Estimates, from a fitted model

yeah P-3m1 PtI has an ML-estimated bulk modulus of 48.6 gigapascals
Nominal ML-estimated bulk modulus of Na<sub>2</sub>Hf<sub>3</sub>H<sub>2</sub>P<sub>6</sub>O<sub>23</sub>: 64 GPa